Estimated by a model fitted to DFT

With estimated HSE, we obtain for substitutional Sb next to a vanadium interstitial in diamond cubic Si [Fd-3m] (remark: shallow levels aren't counted) a (+2/+1) defect level above the top of the valence band of 0.63 eV. With ML-r2SCAN, we obtain for I on the O site paired with a O vacancy in the +1 charge state in Y2O3 [Ia-3] (bixbyite) an energy barrier for diffusion (excluding formation) of 2.88 eV.